# ML estimates for real and hypothetical materials (not first-principles results)

ML-r²SCAN and HSE06 gives CaCr2S4 [Pmmn] an electronic permittivity of 6.48.
ML-HSE06 gives Rb₃Ac₂AuS₄ [#10] an electronic permittivity of 4.41.
ML-r²SCANh gives α′-europium orthosilicate an electronic permittivity of 3.55.
ML-HSE06, on the structure from r²SCAN+U gives ZnNO3 [Pnma] an electronic permittivity of 3.14.